Output of a DFT surrogate

Q: What does ML-DFT (r2SCAN) give for La6Mg5Ag (space group Cmmm)?
A: The volume-normalized absorption cross section of a small nanosphere in water (700–1350 nm) is 5.07 μm²/μm³.